# Estimates from a network trained on simulations for real and hypothetical materials

[ML-HSE06] SnTe (Pnma), Te vacancy (remark: further charges may be stable): acceptor ionization energy (0/−) = 0.33 eV
[ML-r2SCAN] non-crystalline Ni-Ir-P (23 at.% Ir and 12 at.% P, balance Ni) (remark: a learned potential made the glass): formation energy per atom = -0.04 eV/atom
[ML-r2SCAN] Pt3Zr3Sn4 (Im-3m): shear elastic modulus = 47.9 GPa
[an ML model of a learned potential] GeSe9 glass: ρ_mass = 4.02 g/cm³
[ML-r2SCAN] crystalline Ni3Al on an a-Al2O3 substrate (remark: a learned potential made the glass; this method failed a lab check): WF_eff = 4.62 eV
[an ML model of a dielectric-dependent hybrid with spin–orbit coupling] SrHfxTi1−xO3 (x = 0.5)–KxAg1−xTaO3 (x = 0.5) heterointerface, pseudomorphic on SrZrO3(001) (remark: this method failed a lab check): conduction-band offset (K0.5Ag0.5TaO3 minus SrHf0.5Ti0.5O3) = -0.70 eV
[ML-r2SCAN+rVV10] silicon tungsten boron oxide glass (W/(Si+W+B) = 0.17, B/(Si+W+B) = 0.09) (remark: a learned potential made the glass): formation energy per atom = -2.75 eV/atom
[ML-r2SCAN with HSE06 band edges] Ca2Al2Hf2O9 (Pbcn), Au at the Ca position, at the allowed chemical potentials that minimize its formation energy (remark: further charges may be stable): E_form (E_F at midgap) = 1.96 eV